These calculated values have been blurred a little, so none is exact.

The approximate r2SCAN+rVV10 with HSE06 band edges result for the conduction band lineup (ZnSe measured from SnO<sub>2</sub>) of the F-43m ZnSe (110)/P4<sub>2</sub>/mnm SnO<sub>2</sub> (100) heterojunction is about 2.02 eV.
For the H<sub>i</sub>-B<sub>C</sub> associate in 4H-CSi, the approximate hybrid DFT (HSE06) metastable (-1/-2) charge transition level above the VBM is 1.62 eV.
Evaluating the valence band lineup (SnS<sub>2</sub> measured from ZrSe<sub>2</sub>) for the 2D heterostructure ZrSe<sub>2</sub>/SnS<sub>2</sub> (remark: this method failed a lab check: barrier for holes) with approximate r2SCAN+rVV10 with HSE06 band edges gives about -1.60 eV.
Next is the Ta–vacancy pair moving on the Ag sublattice in cubic Ag (Fm-3m, fcc) (remark: The lowest form has the vacancy as far from the guest as the definition allows, so they may repel, and be kept together only by the definition), where approximate DFT (r2SCAN) puts the solute–vacancy pair binding energy (negative = repulsive) at about 0.1 eV.
Turning to the Σ5(310) GB of Ir with the loose-site Ir atom replaced by Cl, the approximate r2SCAN (Ansatz, on a learned potential's structure, mesh ang: 24, spin orbit: True) energy of segregation per defect amounts to about -2.58 eV.
The approximate hybrid DFT (HSE06) functional places the (+1/-1) charge transition level above the VBM for the S<sub>O</sub>-Mg<sub>Ga</sub> associate in beta-Ga<sub>2</sub>O<sub>3</sub> (C2/m) at about 2.26 eV.
We consider interfacial Sb-site S in the InAs/GaSb(001) heterostructure (1.33·10¹⁴ at./cm²), for which the approximate hybrid DFT (HSE06) substitutional impurity energy on the antimony site in the bulk region of GaSb, referenced to the principal interface site is 0.23 eV.
The approximate hybrid DFT (HSE06) result for the E<sub>b</sub> (neutral pair from neutral constituents, isolated defects minus complex) of the Ti<sub>Hf</sub>-La<sub>Hf</sub> associate in monoclinic HfO<sub>4</sub>Zr (Pc, ordered alloy structure) is about 0.10 eV.
With exchange and correlation described by approximate DFT (r2SCAN), the migration energy (E<sub>m</sub>) for three-dimensional transport for Pd diffusing interstitially in cubic O<sub>3</sub>Sc<sub>2</sub> (Ia-3, bixbyite, charge state 0) is 0.5 eV.
Approximate DFT (r2SCAN) puts the Gibbs energy of GB segregation for Au in Al at 750 K at about -0.5 eV.
The short answer is that the approximate DFT (r2SCAN) (+1/0) charge transition level above the VBM for N vacancy in BN (F-43m) (remark: v_N can rearrange into a lower defect) is 3.99 eV.
